{"compound": "CaMg₆Ga₆", "space_group": "No. 71", "method": "ML-r²SCAN", "DOS(EF) [per eV per atom]": 0.331}
{"compound": "Ba₂CaBi₂NiF₁₄", "space_group": "No. 15", "method": "ML-r²SCAN shifted to the HSE06 gap", "long-wavelength birefringence": 0.0167}